Estimates, from a fitted model

# ML-estimated formation enthalpy [eV/atom]; ML-estimated volume per atom [Å³]
V4Ge3S12 | -0.79, 19.47
TeCl | -0.36, 31.0
calcium arsenide | -1.28, 28.2
CoSn3 | -0.11, 20.8
potassium dysprosium thallium fluoride (KDyTlF$_5$) | -3.32, 17.18
cobalt selenide (Co$_3$Se$_2$) | -0.25, 15.01
cadmium iridium tungsten oxide (Cd$_2$IrWO$_6$) | -1.51, 12.19
rhombohedral LiSbH$_6$ [R-3, No. 148] | 0.11, 12.75
Cu$_2$SBr$_6$ | -0.34, 27.2
cerium tin antimonide (CeSn$_4$Sb) | -0.46, 27.5
CeN2 | -1.33, 12.97
vanadium pentachloride | -1.08, 26.2
ScAsS$_4$ | -0.89, 23.0
CSe$_2$Cl$_{12}$ | -0.35, 27.2
Si(SeO3)2 | -1.57, 12.93
potassium hexabromotitanate | -1.70, 31.2
Ba$_2$Sb$_2$S$_7$ | -1.06, 27.5
trichloramine | 0.09, 25.0
intermetallic V$_2$MnNi | -0.18, 12.61
tetragonal rubidium telluride (RbTe$_2$) [I4/mmm, No. 139] | -0.65, 40.4
calcium lanthanum oxide (Ca$_3$La$_2$O$_6$) | -3.46, 15.64
Si$_2$S | -0.38, 20.4
Yb5Ba24 | -0.03, 58.4
samarium gallium sulfide (SmGaS$_3$) | -1.66, 21.5
cerium nickel germanide (CeNi$_3$Ge$_9$) | -0.35, 16.69
hexagonal intermetallic Hf$_{5.4}$Zr$_{0.6}$FeBi$_2$ [P-62m, No. 189] | -0.38, 21.4
lithium lanthanum aluminum hydride (Li$_3$La$_2$Al$_5$H$_{24}$) | -0.27, 9.80
nickel copper oxide (Ni$_{0.94}$Cu$_{0.06}$O) | -1.23, 9.11
S$_3$Te | 0.00, 25.9
intermetallic CdZn | -0.02, 18.45
niobium arsenide (NbAs$_3$) | -0.46, 18.31
AlSi3Ir3PO16 | -2.15, 12.14